Estimates from a network trained on simulations for materials that may not exist (not simulated directly)

At the ML-DFT (r2SCAN) level, YNi2Sr10 (space group Fmmm) shows a plasma frequency of 1.9 eV.

According to ML-DFT (r2SCAN), HfRuAlZn (space group P4mm) has a plasma frequency of 4.0 eV.

According to ML-DFT (r2SCAN), Ba$_{4}$Cd$_{3}$Zn (space group Pmm2) has a plasma frequency of 2.6 eV.

At the ML-DFT (r2SCAN) level, BaCaCu$_{2}$Se$_{5}$ (space group R3m) shows a plasma frequency of 2.5 eV.